amorphous Ga0.7Ta0.3O1.8 on GaAs by ML-r²SCAN with hybrid band edges (remark: a learned potential made the glass; this method failed a lab check) -> ΔEc (Ga0.7Ta0.3O1.8 relative to GaAs) 0.92 eV
Ga2AsSb channel with an a-LaTaO4 dielectric by ML-r²SCAN with hybrid band edges (remark: a learned potential made the glass; this method failed a lab check) -> ΔEc (LaTaO4 relative to Ga2AsSb) 2.30 eV
GaSb channel with an a-La2O3 dielectric by ML-r²SCAN with hybrid band edges (remark: a learned potential made the glass; this method failed a lab check) -> ΔEc (La2O3 relative to GaSb) 2.26 eV
4H-SiC channel with an a-Rh0.7Hf0.3O1.65 dielectric by ML-r²SCAN with hybrid band edges (remark: a learned potential made the glass; this method failed a lab check) -> ΔEc (Rh0.7Hf0.3O1.65 relative to 4H-SiC) -0.17 eV
GaN channel with an a-Zn0.7Hf0.3O1.3 dielectric by ML-r²SCAN with hybrid band edges (remark: a learned potential made the glass; this method failed a lab check) -> ΔEc (Zn0.7Hf0.3O1.3 relative to GaN) 0.32 eV
amorphous Ti0.9Tb0.1O1.95 on 4H-SiC by ML-r²SCAN with hybrid band edges (remark: a learned potential made the glass; this method failed a lab check; 4f levels left out) -> ΔEc (Ti0.9Tb0.1O1.95 relative to 4H-SiC) -0.42 eV
single-layer MoTe2 channel with an a-Hf0.9Si0.1O2 dielectric by ML-r²SCAN with hybrid band edges (remark: a learned potential made the glass; this method failed a lab check) -> ΔEc (Hf0.9Si0.1O2 relative to MoTe2) 1.76 eV
Ge7Sn channel with an a-Ga2O3 dielectric by ML-r²SCAN with hybrid band edges (remark: a learned potential made the glass; this method failed a lab check) -> ΔEc (Ga2O3 relative to Ge7Sn) 0.68 eV
4H-SiC channel with an a-Y0.8In0.2O1.5 dielectric by ML-r²SCAN with hybrid band edges (remark: a learned potential made the glass; this method failed a lab check) -> ΔEc (Y0.8In0.2O1.5 relative to 4H-SiC) -0.79 eV
SiGe channel with an a-Al0.7Nb0.3O1.8 dielectric by ML-r²SCAN with hybrid band edges (remark: a learned potential made the glass; this method failed a lab check) -> ΔEc (Al0.7Nb0.3O1.8 relative to SiGe) 1.14 eV
single-layer WS2 channel with an a-Nd2Zr2O7 dielectric by ML-r²SCAN with hybrid band edges (remark: a learned potential made the glass; this method failed a lab check; 4f levels left out) -> ΔEc (Nd2Zr2O7 relative to WS2) 2.80 eV
4H-SiC channel with an a-Y0.6Hf0.4O1.7 dielectric by ML-r²SCAN with hybrid band edges (remark: a learned potential made the glass; this method failed a lab check) -> ΔEc (Y0.6Hf0.4O1.7 relative to 4H-SiC) 0.36 eV
AlGaAs2 channel with an a-Ti2Ta2O9 dielectric by ML-r²SCAN with hybrid band edges (remark: a learned potential made the glass; this method failed a lab check) -> ΔEc (Ti2Ta2O9 relative to AlGaAs2) 0.13 eV
GaN channel with an a-Y0.5Zn0.5O0.76N0.33 dielectric by ML-r²SCAN with hybrid band edges (remark: a learned potential made the glass; this method failed a lab check) -> ΔEc (Y0.5Zn0.5O0.76N0.33 relative to GaN) 0.16 eV
4H-SiC channel with an a-Ga0.5Ta0.5O1.45N0.36 dielectric by ML-r²SCAN with hybrid band edges (remark: a learned potential made the glass; this method failed a lab check) -> ΔEc (Ga0.5Ta0.5O1.45N0.36 relative to 4H-SiC) 0.10 eV
4H-SiC channel with an a-La0.6Si0.4O1.46N0.16 dielectric by ML-r²SCAN with hybrid band edges (remark: a learned potential made the glass; this method failed a lab check) -> ΔEc (La0.6Si0.4O1.46N0.16 relative to 4H-SiC) 1.36 eV
single-layer WS2 channel with an a-Sr0.7Y0.3O1.15 dielectric by ML-r²SCAN with hybrid band edges (remark: a learned potential made the glass; this method failed a lab check) -> ΔEc (Sr0.7Y0.3O1.15 relative to WS2) 2.97 eV
amorphous Mg0.7Y0.3O1.15 on InP by ML-r²SCAN with hybrid band edges (remark: a learned potential made the glass; this method failed a lab check) -> ΔEc (Mg0.7Y0.3O1.15 relative to InP) 2.20 eV
SiGe3 channel with an a-Zr0.9Ca0.1O1.9 dielectric by ML-r²SCAN with hybrid band edges (remark: a learned potential made the glass; this method failed a lab check) -> ΔEc (Zr0.9Ca0.1O1.9 relative to SiGe3) 1.92 eV
amorphous La0.9Tm0.1O1.5 on monolayer WSe2 by ML-r²SCAN with hybrid band edges (remark: a learned potential made the glass; this method failed a lab check; 4f levels left out) -> ΔEc (La0.9Tm0.1O1.5 relative to WSe2) 3.09 eV
4H-SiC channel with an a-Ti0.9Hf0.1O1.22N0.52 dielectric by ML-r²SCAN with hybrid band edges (remark: a learned potential made the glass; this method failed a lab check) -> ΔEc (Ti0.9Hf0.1O1.22N0.52 relative to 4H-SiC) -0.83 eV
Ga2AsP channel with an a-Ta0.7Mg0.3O2.05 dielectric by ML-r²SCAN with hybrid band edges (remark: a learned potential made the glass; this method failed a lab check) -> ΔEc (Ta0.7Mg0.3O2.05 relative to Ga2AsP) 1.12 eV
single-layer MoSe2 channel with an a-Ga0.9Nb0.1O1.6 dielectric by ML-r²SCAN with hybrid band edges (remark: a learned potential made the glass; this method failed a lab check) -> ΔEc (Ga0.9Nb0.1O1.6 relative to MoSe2) 0.02 eV
GaN channel with an a-Si0.7Zn0.3O1.7 dielectric by ML-r²SCAN with hybrid band edges (remark: a learned potential made the glass; this method failed a lab check) -> ΔEc (Si0.7Zn0.3O1.7 relative to GaN) 2.64 eV
GaN channel with an a-Ca0.8In0.2O1.1 dielectric by ML-r²SCAN with hybrid band edges (remark: a learned potential made the glass; this method failed a lab check) -> ΔEc (Ca0.8In0.2O1.1 relative to GaN) 0.16 eV
GaN channel with an a-B0.6Ti0.4O1.46N0.16 dielectric by ML-r²SCAN with hybrid band edges (remark: a learned potential made the glass; this method failed a lab check) -> ΔEc (B0.6Ti0.4O1.46N0.16 relative to GaN) 1.46 eV
GaN channel with an a-MgO0.73N0.18 dielectric by ML-r²SCAN with hybrid band edges (remark: a learned potential made the glass; this method failed a lab check) -> ΔEc (Mg1O0.73N0.18 relative to GaN) 0.15 eV
single-layer MoS2 channel with an a-Al0.8Sc0.2O1.29N0.14 dielectric by ML-r²SCAN with hybrid band edges (remark: a learned potential made the glass; this method failed a lab check) -> ΔEc (Al0.8Sc0.2O1.29N0.14 relative to MoS2) 2.36 eV
single-layer MoSe2 channel with an a-Y0.6Al0.4O1.5 dielectric by ML-r²SCAN with hybrid band edges (remark: a learned potential made the glass; this method failed a lab check) -> ΔEc (Y0.6Al0.4O1.5 relative to MoSe2) 2.77 eV
Si channel with an a-Ta0.6Sc0.4O2.1 dielectric by ML-r²SCAN with hybrid band edges (remark: a learned potential made the glass; this method failed a lab check) -> ΔEc (Ta0.6Sc0.4O2.1 relative to Si) 0.91 eV
Ge channel with an a-Pr0.9Zn0.1O1.45 dielectric by ML-r²SCAN with hybrid band edges (remark: a learned potential made the glass; this method failed a lab check; 4f levels left out) -> ΔEc (Pr0.9Zn0.1O1.45 relative to Ge) 2.47 eV
GaN channel with an a-Be0.9B0.1O0.64N0.27 dielectric by ML-r²SCAN with hybrid band edges (remark: a learned potential made the glass; this method failed a lab check) -> ΔEc (Be0.9B0.1O0.64N0.27 relative to GaN) 2.88 eV